Estimates for ideal, clean interfaces

Q: What does ML-predicted r2SCAN+rVV10 give for Pm-3m LaB6(111) on top of Fm-3m Co2MnSi(111)?
A: The work of interfacial separation is 2.9 J m⁻².

Task: estimate the ML-predicted r2SCAN+rVV10 result for P42/nmc ZrO2(100) on P-3m1 SrZn2P2(0001).
Answer: work of interfacial separation 1.2 J m⁻²